Properties predicted by machine learning (not calculations):

- VNiRhGa in I-4m2, (110) surface: ML-r²SCAN surface energy γ 2.19 J/m²
- Mg16Fe24CoCu7 in P63/mmc, (11-23) surface: ML-r²SCAN surface energy γ 1.63 J/m²
- CsRbTc2Te6 in Fm-3m, (311) surface: ML-r²SCAN surface energy γ 0.15 J/m²
- NbAu6Zn in P4/mmm, (113) surface: ML-r²SCAN surface energy γ 1.06 J/m²
- Sc6P5Te in C2/m, (131) surface: ML-r2SCAN+rVV10 surface energy γ 0.88 J/m²
- C12H12N2O4 in Cc, (20-1) surface: ML-r2SCAN+rVV10 surface energy γ 0.19 J/m²
- Tc4Os4CN in R-3m, (10-14) surface: ML-r²SCAN surface energy γ 3.21 J/m²
- TlGa3P4 in P-43m, (110) surface: ML-r2SCAN+rVV10 surface energy γ 0.86 J/m²
- Sc6CoTe2 in P-62m, (21-30) surface: ML-r2SCAN+rVV10 surface energy γ 1.06 J/m²
- WMnP2 in P63/mmc, (10-10) surface: ML-r²SCAN surface energy γ 1.81 J/m²
- HoBeSi in P-6m2, (11-24) surface: ML-r²SCAN surface energy γ 1.77 J/m²
- Ni5Zn2B2 in Cmce, (110) surface: ML-r²SCAN surface energy γ 1.98 J/m²
- Zr3Fe2Y3 in Cmcm, (112) surface: ML-r²SCAN surface energy γ 1.30 J/m²
- Sc2VP3 in Imm2, (110) surface: ML-r²SCAN surface energy γ 1.07 J/m²
- Ag15Ta14O42 in P-1, (1-21) surface: ML-r²SCAN surface energy γ 0.91 J/m²
- Cs3Eu2Cl6F3 in P-3m1, (0001) surface: ML-r²SCAN surface energy γ 0.13 J/m²